| formula | space group | case | functional | specific surface energy [J/m²] |
|---|---|---|---|---|
| triclinic Sb₂S₆O₂₁ | #2 | (011) face | ML-DFT (r2SCAN) | 0.19 |
| cubic NiSc₂O₄ (nickel scandium oxide) | #227 | (110) face | ML-r2SCAN+U | 1.55 |
| Fr3I2Br | P-3m1 | (12-32) surface | ML-DFT (r2SCAN) | 0.10 |
| orthorhombic MoAl₂O₆ (molybdenum aluminum oxide) | #31 | (210) face | ML-r2SCAN+U | 1.13 |
| hexagonal BaBeGeO₄ | #173 | (112̄0) face | ML-DFT (r2SCAN) | 1.07 |
| hexagonal ZnMoN₂ (zinc molybdenum nitride) | #186 | (101̄0) face | ML-DFT (r2SCAN) | 2.56 |
| orthorhombic RbBiO₂ (rubidium bismuth oxide) | #63 | (130) face | ML-DFT (r2SCAN) | 0.22 |
| tetragonal RuCu₄ intermetallic | #87 | (101) face | ML-DFT (r2SCAN) | 1.98 |